1. P in the Cu matrix (T = 550 K): ML-r2SCAN segregation free energy at grain boundaries (ΔF_seg) -0.87 eV
2. amorphous As73Sc27 oxide: an ML model of a learned potential ρ 3.61 g cm⁻³
3. Ta2ZrC3 (Immm, #71): ML-r2SCAN mean linear CTE at 300 K 6.0 ×10⁻⁶ K⁻¹
4. Ge/Zn0.5625Cd0.4375S0.875Te0.125 heterostructure grown on GaAs(001): ML-HSE06 with spin–orbit coupling (remark: this method failed a lab check) Ev(Ge) - Ev(Zn0.5625Cd0.4375S0.875Te0.125) 1.52 eV
5. vanadium dioxychloride (P21/c, #14), (0 1 1) surface: ML-r²SCAN+rVV10 ionization potential 8.54 eV
6. Rh3Pt3Pd10Ni6 (Pmmm, #47): ML-r2SCAN bulk modulus B 202 GPa
7. Tl(10-10)/PdS2 monolayer contact: ML-r²SCAN+rVV10 unrelaxed work of adhesion 0.47 J m⁻²
8. Ba in the Cu matrix (T = 700 K): ML-r2SCAN segregation free energy at grain boundaries (ΔF_seg) -2.29 eV
9. P-3m1 Mg3Nb6O11(0001) on Fd-3m MgSc2S4(110): ML-r²SCAN+rVV10 with HSE06 band edges Ev(Mg3Nb6O11) - Ev(MgSc2S4) 1.82 eV
10. ZrNiCe4 (Pbam): ML-r2SCAN free-carrier plasma frequency 1.81 eV
11. P213 ZrOS(110) on F-43m VFeSb(110): ML-r²SCAN+rVV10 with HSE06 band edges Ev(ZrOS) - Ev(VFeSb) -1.87 eV
12. Hg0.5625Cd0.4375S0.25Se0.75/AlAsP (P fraction 0.25) heterostructure grown on InP(001): ML-HSE06 with spin–orbit coupling (remark: this method failed a lab check) Ev(Hg0.5625Cd0.4375S0.25Se0.75) - Ev(AlAs0.75P0.25) -0.03 eV
13. chalcopyrite BeGeAs2, interstitial sodium atom (Na_i), at the allowed chemical potentials that minimize its formation energy: ML-r²SCAN with HSE06 band edges (remark: further charges may be stable) ΔHf (EF = E_VBM + Eg/2) 2.19 eV
14. CsBI4 (F-43m, #216), (3 3 1) surface: ML-r²SCAN+rVV10 ionization potential 6.11 eV
15. P75Ni25 glass (1.886 g/cm3): ML-r²SCAN+rVV10 (remark: a learned potential made the glass) Young's modulus 66 GPa
16. TlK2RbI4 (P2/m, #10): ML-HSE06 predicted bandgap 4.26 eV
17. Pt2IrBa3 (Cmcm, #63): ML-r2SCAN formation energy per atom -0.63 eV/atom
18. zinc monoantimonide (Pbca, #61), (0 0 1) surface: ML-r2SCAN ionization potential 4.61 eV
19. Ti3ScKO8 (Cm, #8): ML-r2SCAN effective mass of a hole (m*h) 5.1 m₀
20. Ir8Sm3Sb4 (I4/mcm, #140): ML-r2SCAN shear modulus 67 GPa
21. 44Al2O3–36Ta2O5–20Y2O3 glass (mol%): ML-r2SCAN (remark: a learned potential made the glass) energy of formation (E_form) -3.19 eV/atom
22. Mg2V4O9 (P-1): ML-r²SCAN+U effective mass of a hole (m*h) 5.4 m₀
23. Ba2GeSiP4 (Cmc21), (110) surface, from the bulk band edges: ML-r²SCAN+rVV10 ionization potential 3.42 eV
24. La3GeC (Pm-3m, #221), (1 0 0) surface: ML-r²SCAN+rVV10 workfunction 2.56 eV
25. Y2In2Si2As (R-3m), (01-15) surface: ML-r²SCAN+rVV10 workfunction 4.02 eV
26. Ti2FeNi9 (P4/mmm), Ni migration by the vacancy mechanism, path: the easiest: ML-r²SCAN on a learned potential's paths migration barrier 1.38 eV
27. Ga5Ba5Si (P-6m2, #187): ML-r2SCAN shear modulus 20.3 GPa
28. Bi2ZnYRbS8 (P21, #4), temperature: 300: ML-r²SCAN+D4 lattice contribution to the thermal conductivity at 300 K (directional average, single isotope per element, r2SCAN + BTE) 0.69 W/(m K)
29. film of orthorhombic SnS(100) on orthorhombic Ba2PdF6(111): ML-r²SCAN+rVV10 (remark: this method failed a lab check) work of separation 0.47 J m⁻²
30. cubic CsPbCl3(110) with an orthorhombic Y3Ge4(001) overlayer: ML-r²SCAN+rVV10 with HSE06 band edges (remark: this method failed a lab check) n-type SBH 0.32 eV
31. Hf2YCsTe6 (C2/m, #12): ML-r2SCAN high-frequency dielectric constant ε∞ (r2SCAN) 7.38
32. 22Y2O3–39ZrO2–35.2SiO2–3.8Ta2O5 glass (mol%): an ML model of a learned potential ρ 4.66 g cm⁻³